formula	method	remark	min(W_sep, 2γ_metal) [J/m²]
Ba(110) on Li2SiO3(100) (lithium metasilicate structure)	ML-r²SCAN+rVV10	this method failed a lab check	0.421
Sr(111) deposited on CeO2(111)	ML-r²SCAN+rVV10	this method failed a lab check	0.91
Ag(001) on PdSi(111) (MnP structure)	ML-r²SCAN+rVV10	this method failed a lab check	2.14
Ba(110) deposited on Ti-terminated Ti2AlC(0001)	ML-r²SCAN+rVV10	this method failed a lab check	0.80
Mo(110) deposited on Ni2Si(210)	ML-r²SCAN+rVV10	this method failed a lab check	4.73
Pd(001) deposited on TiC(001)	ML-r²SCAN+rVV10	this method failed a lab check	3.29
K(110) on V-ended V3Si(001) (A15 structure)	ML-r²SCAN+rVV10	this method failed a lab check	0.265
Cu(001) deposited on α-cristobalite-structured SiO2(001)	ML-r²SCAN+rVV10	this method failed a lab check	1.70
Na(110) deposited on Ta2C(01−11)	ML-r²SCAN+rVV10	this method failed a lab check	0.52
Os(0001) deposited on WSi2(001)	ML-r²SCAN+rVV10	this method failed a lab check	4.83
Sb(0001) deposited on VSi2(0001)	ML-r²SCAN+rVV10	this method failed a lab check	0.60
Mg(0001) deposited on CeO2(111)	ML-r²SCAN+rVV10	this method failed a lab check	1.36
Ta(110) deposited on NiSi2(110)	ML-r²SCAN+rVV10	this method failed a lab check	4.24
Ru(0001) deposited on CaTiO3(100)	ML-r²SCAN+rVV10	this method failed a lab check	1.43
Be(0001) deposited on Sc2Si2O7(111)	ML-r²SCAN+rVV10	this method failed a lab check	0.75
NiAl(110) deposited on HfSi2(111)	ML-r²SCAN+rVV10	this method failed a lab check	2.47
Pt(111) on MoN(10−10) (δ-MoN structure)	ML-r²SCAN+rVV10	this method failed a lab check	3.03
Rh(001) deposited on LaGaO3(120)	ML-r²SCAN+rVV10	this method failed a lab check	1.79
Ta(110) deposited on WO3(001)	ML-r²SCAN+rVV10	this method failed a lab check	2.47
Rh(111) deposited on HfC(001)	ML-r²SCAN+rVV10	this method failed a lab check	3.56
Cr(110) deposited on LiNbO3(11−20)	ML-r²SCAN+rVV10	this method failed a lab check	2.07
Ni(111) on N-ended Ta2N(−12−11) (ε-Fe2N structure)	ML-r²SCAN+rVV10	this method failed a lab check	3.77
Ca(111) deposited on Ni2Si(100)	ML-r²SCAN+rVV10	this method failed a lab check	1.13
Ga(010) deposited on NbB(010)	ML-r²SCAN+rVV10	this method failed a lab check	2.68
Ni(001) deposited on MoB(112)	ML-r²SCAN+rVV10	this method failed a lab check	4.69
Mo(110) deposited on RuO2(110)	ML-r²SCAN+rVV10	this method failed a lab check	4.15
Sn(100) on Ni2Si(101) (Co2Si structure)	ML-r²SCAN+rVV10	this method failed a lab check	1.16
Na(110) deposited on zinc blende-structured SiC(110)	ML-r²SCAN+rVV10	this method failed a lab check	0.54
Li(110) on NiGe(111) (MnP structure)	ML-r²SCAN+rVV10	this method failed a lab check	1.10
TiN(001) deposited on ZrSiO4(100)	ML-r²SCAN+rVV10	this method failed a lab check	0.83
Ca(111) deposited on MoB(110)	ML-r²SCAN+rVV10	this method failed a lab check	1.13
Pt(111) deposited on tungsten carbide-structured TaN(10−10)	ML-r²SCAN+rVV10	this method failed a lab check	2.45